Q: What does ML-r²SCAN+rVV10 with HSE06 band edges give for P41212 SiO2(001) on P4/ncc Sr3SiO5(110)?
A: The ΔEv (SiO2 relative to Sr3SiO5) is -3.39 eV.

Q: What does ML-hybrid DFT (HSE06) give for ErSeI (space group Pmmn) (remark: 4f levels left out)?
A: The estimated band gap Eg is 3.04 eV.

Q: What does ML-DFT (r2SCAN) give for NiRh2Ir (space group I4/mmm, #139)?
A: The plasma frequency ωp is 5.83 eV.

Q: What does ML-r²SCAN+rVV10 give for amorphous Y62Ta38 oxynitride with 48% N (remark: a learned potential made the glass)?
A: The material density is 6.79 g/cm³.

Q: What does ML-r²SCAN+rVV10 with HSE06 band edges give for O_Cl in Cs2NaErCl6 (space group Fm-3m, #225) (at the chemical potential limit most favorable to the defect) (remark: further charges may be stable)?
A: The defect formation energy with EF halfway between the VBM and CBM is 1.30 eV.

Q: What does ML-r²SCAN+rVV10 give for the cubic TiN(100)/pyrite-type RuTe2(110) interface, coincidence cell 2 (remark: this method failed a lab check)?
A: The work of separation is 1.02 J/m².

Q: What does an ML model of the study of adsorption in HSE06+D4 (starting from r²SCAN's structures) give for the (100) surface of BaMgAgGe2 (space group I-4m2)?
A: The HSE06-D4 adsorption energy of CO is -0.83 eV.

Task: estimate the ML-HSE06 on a learned potential's paths result for Cd migration by the interstitial mechanism in CdP4 (space group P21/c) (charge: 2, path: the easiest).
Answer: migration energy 0.43 eV

Task: estimate the ML-HSE06+SOC result for a SiGe (Ge fraction 0.3125)/SiGe (Ge fraction 0.75) heterostructure on Si0.5Ge0.5(001) (remark: this method failed a lab check).
Answer: ΔEv (Si0.6875Ge0.3125 relative to Si0.25Ge0.75) -0.38 eV

Q: What does ML-DFT (r2SCAN) give for SrCu3Pt2Pb4O15 (space group P-62m, #189)?
A: The estimated band gap Eg is 0.00 eV.

Task: estimate the ML-DFT (r2SCAN) result for the (111) surface of Zr2AgSi4 (space group Cmcm).
Answer: E_vac − EF 4.23 eV

Q: What does ML-HSE06+SOC give for an Al0.3125Ga0.6875As0.75Sb0.25/Zn0.3125Cd0.1875Mg0.5S0.4375Se0.5625 heterostructure on InP(001) (remark: this method failed a lab check)?
A: The ΔEc (Zn0.3125Cd0.1875Mg0.5S0.4375Se0.5625 relative to Al0.3125Ga0.6875As0.75Sb0.25) is 0.03 eV.

Q: What does ML-DFT (r2SCAN) give for Mo4Ga (space group C2, #5)?
A: The enthalpy of formation is -0.05 eV/atom.

Task: estimate the ML-DFT (r2SCAN) result for amorphous La-Ti-Hf-O (cation ratio La:Ti:Hf = 44:31:25) (remark: a learned potential made the glass).
Answer: ε(0) 23.2

Q: What does ML-r²SCAN+rVV10 give for P63/mmc Zr(0001) on Im-3m Cr(111) (remark: this method failed a lab check)?
A: The work of separation is 4.08 J/m².

Q: What does ML-r²SCAN with HSE06 band edges give for Cl_O in BaCa(CO3)2 (space group P21/m, #11) (at the chemical potential limit most favorable to the defect) (remark: further charges may be stable)?
A: The defect formation energy with EF halfway between the VBM and CBM is 3.21 eV.

Q: What does an ML model of a dielectric-dependent hybrid+SOC give for a BaSn0.25Ti0.75O3/SrZr0.75Hf0.25O3 heterostructure on La0.5Bi0.5InO3(001) (remark: this method failed a lab check)?
A: The ΔEv (BaSn0.25Ti0.75O3 relative to SrZr0.75Hf0.25O3) is 0.59 eV.

Task: estimate the ML-DFT (r2SCAN) result for GaH2P3O10·2H2O (space group P2/c).
Answer: orientation-averaged linear expansion coefficient α(300 K) 13.0 ×10⁻⁶ K⁻¹

Task: estimate the ML-DFT (r2SCAN) result for Li8N2S (space group I41md, #109) (remark: without LO-TO splitting).
Answer: highest-frequency Γ mode without LO–TO splitting 701 cm⁻¹

Task: estimate the ML-hybrid DFT (HSE06) result for the (031) surface of HfSe2 (space group Pnma) (from the bulk band edges).
Answer: IP 5.94 eV

Q: What does ML-DFT (r2SCAN) give for the (0001) surface of Ba3Bi2O9 (space group P63/mmc)?
A: The IP is 4.89 eV.

Task: estimate the ML-r²SCAN+rVV10 result for ML Bi2Se3 on a ZrC(100) electrode.
Answer: work per unit area to rigidly separate the interface 0.57 J/m²

Q: What does ML-DFT (r2SCAN) give for Y5Pt2Sb (space group I4/mcm, #140)?
A: The bulk modulus K is 72 GPa.

Task: estimate the ML-r²SCAN+rVV10 with HSE06 band edges result for P-43m Cu3TaTe4(110) on P42/mnm TiO2(100).
Answer: ΔEv (Cu3TaTe4 relative to TiO2) 2.82 eV

Q: What does ML-r²SCAN+rVV10 give for Fm-3m LaTe(100) on Fd-3m C(111), fit 3 (remark: this method failed a lab check)?
A: The work of separation is 3.57 J/m².

Task: estimate the ML-r²SCAN+rVV10 result for C6Tl5NO7PbS (space group P-1).
Answer: CBM effective mass 1.43 m0

Task: estimate the ML-DFT (r2SCAN) result for Ba4Ta2O9 (space group P21/c) (at 300 K).
Answer: lattice thermal conductivity κ_pure of isotopically pure material 1.06 W/m-K

Task: estimate the ML-DFT (r2SCAN) result for the (111) surface of YZr4Mn5 (space group P4/mmm).
Answer: E_vac − EF 3.47 eV

Q: What does ML-r²SCAN with HSE06 band edges give for Ir_i in TbSF (space group P4/nmm, #129) (at the chemical potential limit most favorable to the defect) (remark: further charges may be stable)?
A: The defect formation energy with EF halfway between the VBM and CBM is 4.14 eV.

Q: What does ML-r²SCAN+rVV10 give for the cubic GaSb(110)/orthorhombic Ba3P4(110) interface (remark: this method failed a lab check)?
A: The work of separation is 0.69 J/m².

Task: estimate the ML-DFT (r2SCAN) result for SrSn2O5 (space group C2/c, #15).
Answer: enthalpy of formation -2.19 eV/atom

Task: estimate the ML-DFT (r2SCAN) result for CaSc5Au6 (space group Immm, #71).
Answer: plasma frequency ωp 4.49 eV